Fm-3m Rh(111) on P63/mmc Pt2B(0001); ML-r2SCAN+rVV10; smallest cross-interface atomic separation 2.57 angstrom
P-4m2 Si3Ge(112) [diamond structure (110)] on Fm-3m RbH(100), fit 3; ML-r2SCAN+rVV10; smallest cross-interface atomic separation 1.52 angstrom
cubic Th(111) grown on hexagonal PtSb(10-10); ML-r2SCAN+rVV10; smallest cross-interface atomic separation 2.92 angstrom
cubic Ca(100) grown on cubic NaCl(100); ML-r2SCAN+rVV10; smallest cross-interface atomic separation 3.03 angstrom
W(100) (Im-3m) grown on trigonal V6C5(0001); ML-r2SCAN+rVV10; smallest cross-interface atomic separation 2.05 angstrom
cubic NaBr(110) grown on orthorhombic CuSe2(010); ML-r2SCAN+rVV10; smallest cross-interface atomic separation 3.05 angstrom
hexagonal SrPd5(10-10) grown on rhombohedral RbErS2(0001); ML-r2SCAN+rVV10; smallest cross-interface atomic separation 2.98 angstrom
tetragonal CoGa3(100) grown on rhombohedral Bi(0001); ML-r2SCAN+rVV10; smallest cross-interface atomic separation 2.67 angstrom
trigonal Ta2C(10-10) grown on cubic InP(100), lattice match 2; ML-r2SCAN+rVV10; smallest cross-interface atomic separation 2.38 angstrom
hexagonal YSi2(10-10) grown on cubic Cu3VSe4(100); ML-r2SCAN+rVV10; smallest cross-interface atomic separation 2.29 angstrom
orthorhombic CsO(011) grown on rhombohedral B(01-12), lattice match 2; ML-r2SCAN+rVV10; smallest cross-interface atomic separation 3.32 angstrom
cubic RbF(100) grown on hexagonal AlN(11-20), lattice match 2; ML-r2SCAN+rVV10; smallest cross-interface atomic separation 1.84 angstrom
trigonal PdTe2(0001) grown on tetragonal ZnSiAs2(110); ML-r2SCAN+rVV10; smallest cross-interface atomic separation 2.57 angstrom
hexagonal Hf(10-11) grown on orthorhombic Bi2MoO6(100); ML-r2SCAN+rVV10; smallest cross-interface atomic separation 1.97 angstrom
hexagonal Ti3Al(0001) grown on tetragonal BaAl2Te4(100); ML-r2SCAN+rVV10; smallest cross-interface atomic separation 2.67 angstrom
4H SiC(11-20) grown on cubic Cu2O(110); ML-r2SCAN+rVV10; smallest cross-interface atomic separation 1.67 angstrom
orthorhombic TiGe2(010) grown on tetragonal PaAs2(001); ML-r2SCAN+rVV10; smallest cross-interface atomic separation 2.52 angstrom
cubic Cu(111) grown on tetragonal Nb5Te4(110); ML-r2SCAN+rVV10; smallest cross-interface atomic separation 2.51 angstrom
P63/mmc Ti2AlN(0001) on I41md TaP(001); ML-r2SCAN+rVV10; smallest cross-interface atomic separation 2.68 angstrom
cubic GaSb(110) grown on trigonal ZrSe2(0001); ML-r2SCAN+rVV10; smallest cross-interface atomic separation 3.42 angstrom
P63/mmc InSe(0001) on I-42d CuGaSe2(110); ML-r2SCAN+rVV10; smallest cross-interface atomic separation 3.49 angstrom
cubic Mg2Si(110) grown on tetragonal BPO4(100); ML-r2SCAN+rVV10; smallest cross-interface atomic separation 2.06 angstrom
cubic Ta(110) grown on rhombohedral MgAl2Se4(0001); ML-r2SCAN+rVV10; smallest cross-interface atomic separation 2.59 angstrom
P-43m Cu3TaS4(110) on P63/mmc V2AlC(0001); ML-r2SCAN+rVV10; smallest cross-interface atomic separation 2.31 angstrom